Estimated by a model fitted to DFT

Calculations on Zr on the C site neighboring a C monovacancy in 4H-SiC (P6_3mc, #186) with ML-predicted HSE06 yield a binding energy (positive if they attract) (Zr_C(0) + v_C(+2) → Zr_C–v_C(+2)) of 1.92 eV. Calculations on a vacancy of Zr next to interstitial Co in monoclinic ZrO2 (P21/c) with ML-predicted HSE06 yield a binding energy (positive if they attract) (Fermi level at mid-gap) of 3.76 eV. With estimated HSE06, we obtain for Li on Al's site next to a vacancy of Al in α-Al2O3 (R-3c) a binding energy (positive if they attract) (Li_Al(+1) + v_Al(+1) → Li_Al–v_Al(+2)) of 1.08 eV.